# Values estimated by a neural network for materials that may not exist (not calculations)

When a (0 0 1)-oriented Hf<sub>4</sub>InGe<sub>7</sub> surface (I-4m2) is calculated with ML-r2SCAN, the WF is 4.36 eV. We ran ML-r²SCAN+rVV10 on bilayer VPS3 (remark: this method failed a lab check) and found that its work of adhesion is 0.264 J m-2. We ran ML-r²SCAN+rVV10 with HSE06 band edges on P-3m1 NiTe2(0001) on Fm-3m K2Te(110), fit 2 (remark: this method failed a lab check) and found that its Schottky barrier height for electrons is 1.63 eV. When the dilute limit of Ni doping in Pd (Fm-3m) is calculated with ML-r2SCAN, the solution enthalpy referenced to the pure solute element is 0.03 eV.